## rhombohedral P2 S8 Sr3 (space group R-3c, #167), at 300 K
ML-r2SCAN+rVV10 results
LTC along the c-axis: 0.77 W/mK

## orthorhombic indium cobalt palladium oxide (InCoPdO4) (space group Imma, #74), at 300 K
ML-r2SCAN+U results
LTC along the c-axis: 21.7 W/mK

## CaTl2CdRe2O10 (space group P1), at 300 K
ML-r2SCAN meta-GGA results
LTC along the c-axis: 0.49 W/mK

## monoclinic Mg1 O5 Sb1 Ta1 (space group P21/c, #14), at 300 K
ML-r2SCAN meta-GGA results
LTC along the c-axis: 2.70 W/mK

## orthorhombic barium strontium cadmium fluoride (BaSrCd2F8) (space group F222, #22), at 300 K
ML-r2SCAN meta-GGA results
LTC along the c-axis: 1.36 W/mK

## triclinic barium strontium copper fluoride (BaSr2CuF8) (space group P-1, #2), at 300 K
ML-r2SCAN meta-GGA results
LTC along the c-axis: 1.28 W/mK

## orthorhombic Cu3 Se2 Te2 V1 (space group Cmm2, #35), at 300 K
ML-r2SCAN meta-GGA results
LTC along the c-axis: 6.1 W/mK

## trigonal neodymium silver scandium oxide (NdAg2ScO4) (space group P-3m1, #164), at 300 K
ML-r2SCAN meta-GGA results
LTC along the c-axis: 8.0 W/mK